{"compound": "KHg5Cl11", "space_group": "C2/m", "system": "Cl migration by the vacancy mechanism, charge: -1, path: the easiest", "method": "ML-r2SCAN+rVV10 on a learned potential's paths", "migration barrier [eV]": 0.65}
{"compound": "Sr₂NiTeS₆", "space_group": "No. 87", "method": "ML-HSE06", "electronic permittivity": 9.6}
{"compound": "KTlTe₂", "space_group": "No. 140", "method": "ML-r2SCAN and r2SCAN+rVV10", "electronic permittivity": 8.8}
{"compound": "Mn₃Ni₃Ge₆Te₄Pd₆", "space_group": "No. 107", "method": "ML-r2SCAN", "shear modulus [GPa]": 31.3}
{"compound": "K₂Cu₆Bi₃Pd₂₄Pt₄", "space_group": "No. 12", "system": "Cu vacancy hopping, path: the easiest", "method": "ML-r2SCAN on a learned potential's paths", "migration barrier [eV]": 1.58}
{"compound": "GaInP₂", "space_group": "No. 122", "system": "P-on-Ga antisite defect", "method": "ML-r2SCAN with HSE06 band edges", "remark": "further charges may be stable", "transition level above valence band (0/-1) [eV]": 1.80}
{"compound": "P21/c ZrO2(110) on Fm-3m Tl2PtCl6(111)", "method": "ML-r2SCAN+rVV10 with HSE06 band edges", "valence offset (film less substrate) [eV]": 0.48}
{"compound": "Sr₂Zr₂Ge₂N", "space_group": "No. 12", "method": "ML-r2SCAN", "shear modulus [GPa]": 40.6}
{"compound": "CdAl₂O₄", "space_group": "No. 4", "method": "ML-HSE06 with spin-orbit coupling where it matters, over all directions", "mean electron mass [m_e]": 0.40}
{"compound": "YIn₂₆As₂₇", "space_group": "No. 216", "method": "ML-r2SCAN", "energy of formation [eV/atom]": -0.42}
{"compound": "Cs₂CdBr₂F₂", "space_group": "No. 139", "method": "an ML model of a calculation of effective masses (r2SCAN on HSE06's structure, without spin-orbit coupling)", "mean hole mass [mₑ]": 2.96}
{"compound": "ZnSc₂GeN₄", "space_group": "No. 82", "method": "ML-r2SCAN+rVV10, quasi-harmonic to first order", "mean linear thermal expansion at 300 K by r2SCAN [10⁻⁶/K]": 3.4}
{"compound": "film of YGe on diamond(110)", "method": "ML-r2SCAN with HSE06 band edges", "remark": "this method failed a lab check", "electron barrier [eV]": 4.26}
{"compound": "La₃Nb₃In₃SnB₆Mo₃", "space_group": "No. 59", "system": "(001) face", "method": "ML-RPBE", "adsorption energy of H by RPBE [eV]": -0.12}
{"compound": "Na₄Y₃MoO₈", "space_group": "No. 166", "method": "ML-r2SCAN+U", "remark": "without LO-TO splitting", "top optical phonon [cm-1]": 553}
{"compound": "Pb(001) on BaF2(110) (fluorite structure)", "method": "ML-r2SCAN+rVV10 with HSE06 band edges", "electron barrier [eV]": 4.00}
{"compound": "β-(Al₀.₁₂₅Ga₀.₈₇₅)₂O₃/β-Ga₂O₃ heterostructure, pseudomorphic on β-Al₁.₅Ga₀.₅O₃(010)", "method": "an ML model of a dielectric-dependent hybrid+SOC", "remark": "this method failed a lab check", "hole barrier from the first layer into the second [eV]": 0.04}
{"compound": "Ag₇Co₆Au₈Bi₇", "space_group": "No. 38", "system": "(001) face", "method": "ML-RPBE", "adsorption energy of O by RPBE [eV]": 2.21}
{"compound": "Mg2BeGeO4", "space_group": "Pc", "method": "ML-r2SCAN+rVV10", "estimated band gap [eV]": 3.16}
{"compound": "BaLaMg₁₀Sn₄", "space_group": "No. 71", "method": "ML-r2SCAN", "mean linear thermal expansion at 300 K [ppm/K]": 17.9}
{"compound": "La2CoCrO6", "space_group": "P21/c", "method": "ML-HSE06", "electronic permittivity": 5.50}
{"compound": "CuGaSeS", "space_group": "Cc", "method": "ML-HSE06", "estimated band gap [eV]": 1.76}
{"compound": "film of Nb₂Se₃ on AlGaN₂(101̄0)", "method": "ML-r2SCAN", "interface energy [J/m²]": 1.83}
{"compound": "Fe₃Co₂₀B₆", "space_group": "No. 225", "system": "cobalt–iron anti-site defect pair, charge: 0", "method": "ML-r2SCAN", "energy to exchange two nearby atoms [eV]": -0.06}
{"compound": "cubic CdTe(100) on CuYO₂(112̄0) (R3̄m), coincidence cell 2", "method": "ML-r2SCAN+rVV10", "remark": "this method failed a lab check", "work of separation [J/m²]": 0.73}
{"compound": "InZrAsO6", "space_group": "P312", "method": "ML-HSE06", "estimated band gap [eV]": 4.04}
{"compound": "RbBaCaH₃S", "space_group": "No. 129", "system": "(001) face", "method": "ML-r2SCAN", "ionization energy [eV]": 3.83}
{"compound": "Pd", "system": "dilute Ru impurity", "method": "ML-r2SCAN", "heat of solution from its element [eV]": 0.49}
{"compound": "melt-quenched amorphous Zn₀.₇₆Hf₀.₂₄Ox", "method": "ML-r2SCAN+rVV10", "remark": "a learned potential made the glass", "density [g/cm³]": 6.77}
{"compound": "Bi6UO12", "space_group": "R-3", "system": "at 300 K", "method": "ML-r2SCAN", "isotopically pure lattice thermal conductivity [W/(m K)]": 2.07}
{"compound": "ScCo2RuC", "space_group": "P4/mmm", "system": "(101) surface", "method": "ML-r2SCAN", "surface energy [J/m2]": 2.34}
{"compound": "LaSc₀.₇₅Y₀.₂₅O₃/Sr₀.₅Pb₀.₅SnO₃ heterostructure, pseudomorphic on Sr₀.₅Pb₀.₅SnO₃(001)", "method": "an ML model of a dielectric-dependent hybrid+SOC", "remark": "this method failed a lab check", "electron barrier from the first layer into the second [eV]": -2.66}